These notes report only estimates from a machine-learned model of what the named methods would give, not calculations or measurements. Some random noise has been added.

Next is Li substituting for Ge paired with N on the Si sublattice at nearest-neighbour distance in SiGe, ordered as zinc blende (the real alloy is random), where ML-predicted HSE06 puts the neutral binding energy (referenced to the two isolated neutral defects, positive if pairing is favoured) at about 2.8 eV.
For the segregation energy of the F_i defect at an interface site in the ZrGe (FeB type)/Si(111) stack (remark: an idealized interface), ML-predicted r2SCAN yields -1.1 eV.
Next is the YSb/Si(001) interface with a substitutional C atom (remark: an idealized interface), where ML-predicted r2SCAN puts the energy of segregation (dopant at the optimal interface site minus dopant in the semiconductor) at -0.57 eV.
For a system consisting of a complex of the Pt interstitial and a single Sc atom replacing Ga at nearest-neighbour separation in β-Ga2O3 (remark: all defects neutral), the ML-predicted HSE06 pairwise binding energy is 1.2 eV.
ML-predicted r2SCAN+rVV10 | W(110) on B-ended aluminium diboride-type ScB2(11-21) with N at a dose of 2.4e14 cm^-2 between them (remark: this method has passed no lab check, and failed one on pairs that react) | work of separation (relaxed separated slabs minus the joined interface, per unit area, with the impurity on its preferred side) | about 4.45 J/m²
The ML-predicted HSE06 functional places the total neutral-cluster binding energy for a vacancy decorated with two Be and one Te on adjacent substitutional sites in Si at 6.4 eV.
When the 1NN complex of Hf on the Ge sublattice with the Ru-on-Si substitution in SiGe, ordered as zinc blende (the real alloy is random) is treated with ML-predicted HSE06, the pair binding energy (energy of the isolated neutral defects minus that of the neutral pair) is about 1.11 eV.
Within ML-predicted r2SCAN, the relaxed film-substrate work of separation for the Cu(111)-on-MoO3(100) (molybdite structure) interface carrying 0.60 ML of Cl (remark: not checked against measurements) comes to 0.07 J/m².
ML-predicted HSE06 predicts the neutral binding energy (referenced to the two isolated neutral defects, positive if pairing is favoured) for β-Ga2O3 containing a vacancy on the O sublattice and Bi at a site normally held by O as nearest neighbours to be 1.9 eV.
Here the relaxed work of adhesion for an interface holding 6.9e14 atoms/cm² of P between Na(110) and ZrO2(210) (polar orthorhombic hafnia structure) (remark: not checked against measurements) is given by ML-predicted r2SCAN as 1.2 J/m².
